amorphous Al60La25Y15 oxide was studied in ML-r²SCAN+rVV10 (remark: a learned potential made the glass), where its formation energy E_f equals -3.48 eV atom⁻¹.
SbO2 (antimony dioxide) (P21/c) was studied in ML-DFT-r2SCAN, where its formation energy from the elements equals -1.43 eV atom⁻¹.
Within ML-r²SCAN+rVV10, Y2Th4SnSe12 (P-31m) is found to have a shear modulus G of 14.0 GPa.
Nb3Au on amorphous HfO2 was studied in ML-DFT-r2SCAN (remark: a learned potential made the glass; this method failed a lab check), where its effective gate work function φ_m,eff equals 3.85 eV.